These calculated values have been blurred a little, so none is exact

monoclinic HfO2 (space group P21/c), C on the O sublattice with F at an interstitial site as its nearest neighbour
functional: approximate HSE06
remark: the host may rearrange around C_O–F_i(-1); C_O–F_i can rearrange into a lower defect
location of ε(-1/-3) above the valence band edge: 3.37 eV